Estimates, from a fitted model

Columns: ML-estimated band-gap energy [eV]; ML-estimated thermal conductivity [W/m·K]; ML-estimated melting temperature [K]; ML-estimated average volume per atom [Å³]; ML-estimated Debye characteristic temperature [K]
ZnH5O2Br is 5.18 1.6 450 12.37 240
Si0.01Sn0.987Se [Pnma] is 0.89 1.4 1000 26.7 188
Sc3In2Se7I is 1.51 1.2 1400 26.8 205
Cs0.3Rb0.7HgBr3 is 3.07 0.28 610 35.9 117
In5As4S is 0.58 6.2 1200 27.6 228
CuSbPbSe1.09S1.91 [Pmn2_1] is 1.11 0.55 850 23.9 198
Bi6Ag3IS10 is 0.84 0.39 1000 24.6 181
Mg0.4Mn0.6SiN2 is 3.69 10 1900 10.74 753
La2ZnS4 is 2.74 1.4 1700 23.2 282
CaCs2GeO4 is 4.92 1.3 1500 19.60 258
K2AgBr3 is 4.08 0.73 750 31.5 163
K2Al3AgSe6 is 2.76 0.72 1100 27.3 197
Zn1.7Mn0.3Te3O8 is 3.25 1.5 1000 14.81 265
CeP2H2O8 is 3.27 3.1 910 12.39 361
Li2Te0.85S0.15 is 3.06 3.5 1400 21.7 300
Gd2ZrZnO6 [P2_1/c] is 5.03 2.2 2200 12.64 427